Crystal  Method  Remark  Predicted Tauc gap [eV]
non-crystalline W0.88Ca0.12O2.76  ML-r²SCAN with HSE06's shift  a learned potential made the glass; this method failed a lab check  4.11
non-crystalline Nb0.4Ti0.37Ta0.23O2.31  ML-r²SCAN with HSE06's shift  a learned potential made the glass; this method failed a lab check  4.15
non-crystalline As0.18Te0.46Se0.36  ML-r²SCAN with HSE06's shift  a learned potential made the glass; this method failed a lab check  0.80
non-crystalline tellurium silicon yttrium hafnium oxynitride (Si/(Te+Si+Y+Hf) = 0.11, Y/(Te+Si+Y+Hf) = 0.09, Hf/(Te+Si+Y+Hf) = 0.04, N/(N+O) = 0.36)  ML-r²SCAN with HSE06's shift  a learned potential made the glass; this method failed a lab check  2.86
non-crystalline B0.65Ta0.18Ca0.17O1.59  ML-r²SCAN with HSE06's shift  a learned potential made the glass; this method failed a lab check  5.35
amorphous Si52Ti24Al24 oxynitride with 20% N  ML-r²SCAN with HSE06's shift  a learned potential made the glass; this method failed a lab check  3.85
non-crystalline Ta0.76Sn0.14Nb0.1O2.43  ML-r²SCAN with HSE06's shift  a learned potential made the glass; this method failed a lab check  4.44
non-crystalline Hf0.64Lu0.27Al0.09O1.82  ML-r²SCAN with HSE06's shift  a learned potential made the glass; this method failed a lab check  5.52
non-crystalline boron hafnium oxynitride (Hf/(B+Hf) = 0.47, N/(N+O) = 0.19)  ML-r²SCAN with HSE06's shift  a learned potential made the glass; this method failed a lab check  4.56
non-crystalline As0.46Te0.4Se0.14  ML-r²SCAN with HSE06's shift  a learned potential made the glass; this method failed a lab check  0.81
non-crystalline B0.47Si0.35Ca0.18O1.59  ML-r²SCAN with HSE06's shift  a learned potential made the glass; this method failed a lab check  7.12
non-crystalline zirconium hafnium scandium oxynitride (Hf/(Zr+Hf+Sc) = 0.27, Sc/(Zr+Hf+Sc) = 0.07, N/(N+O) = 0.49)  ML-r²SCAN with HSE06's shift  a learned potential made the glass; this method failed a lab check  3.05
non-crystalline Sn0.11As0.04Te0.05Se0.8  ML-r²SCAN with HSE06's shift  a learned potential made the glass; this method failed a lab check  1.24
non-crystalline Si0.37Ta0.22Al0.21Nb0.2O2.1  ML-r²SCAN with HSE06's shift  a learned potential made the glass; this method failed a lab check  4.62
amorphous Ni73Si27 oxide  ML-r²SCAN with HSE06's shift  a learned potential made the glass; this method failed a lab check  4.40
non-crystalline Cu0.1Si0.38Te0.52  ML-r²SCAN with HSE06's shift  a learned potential made the glass; this method failed a lab check  1.05
non-crystalline Al0.86Na0.14O1.36  ML-r²SCAN with HSE06's shift  a learned potential made the glass; this method failed a lab check  5.35
non-crystalline Al0.46Si0.34Ti0.2O1.77  ML-r²SCAN with HSE06's shift  a learned potential made the glass; this method failed a lab check  4.46
non-crystalline Hf0.57Te0.43O2  ML-r²SCAN with HSE06's shift  a learned potential made the glass; this method failed a lab check  3.95
non-crystalline Si0.58In0.42O1.79  ML-r²SCAN with HSE06's shift  a learned potential made the glass; this method failed a lab check  3.83
non-crystalline Zr0.33Ge0.31Ta0.2Nb0.16O2.18  ML-r²SCAN with HSE06's shift  a learned potential made the glass; this method failed a lab check  4.66
non-crystalline aluminum silicon yttrium oxynitride (Si/(Al+Si+Y) = 0.14, Y/(Al+Si+Y) = 0.13, N/(N+O) = 0.09)  ML-r²SCAN with HSE06's shift  a learned potential made the glass; this method failed a lab check  5.46
non-crystalline Hf0.84Nb0.09La0.07O2.01  ML-r²SCAN with HSE06's shift  a learned potential made the glass; this method failed a lab check  4.60
non-crystalline W0.7B0.3O2.55  ML-r²SCAN with HSE06's shift  a learned potential made the glass; this method failed a lab check  4.07
non-crystalline Al0.37Hf0.35Sc0.28O1.67  ML-r²SCAN with HSE06's shift  a learned potential made the glass; this method failed a lab check  5.65
non-crystalline hafnium lanthanum oxynitride (La/(Hf+La) = 0.05, N/(N+O) = 0.41)  ML-r²SCAN with HSE06's shift  a learned potential made the glass; this method failed a lab check  3.39
amorphous Si81B13Sr6 oxide  ML-r²SCAN with HSE06's shift  a learned potential made the glass; this method failed a lab check  7.38
non-crystalline tantalum aluminum oxynitride (Al/(Ta+Al) = 0.24, N/(N+O) = 0.24)  ML-r²SCAN with HSE06's shift  a learned potential made the glass; this method failed a lab check  3.70
non-crystalline hafnium zirconium oxynitride (Zr/(Hf+Zr) = 0.41, N/(N+O) = 0.5)  ML-r²SCAN with HSE06's shift  a learned potential made the glass; this method failed a lab check  3.08
non-crystalline Al0.51Te0.31Ba0.12Ti0.06O1.63  ML-r²SCAN with HSE06's shift  a learned potential made the glass; this method failed a lab check  4.05
amorphous Sb30W23Se47  ML-r²SCAN with HSE06's shift  a learned potential made the glass; this method failed a lab check  1.31
amorphous B51Zr26Si23 oxide  ML-r²SCAN with HSE06's shift  a learned potential made the glass; this method failed a lab check  5.83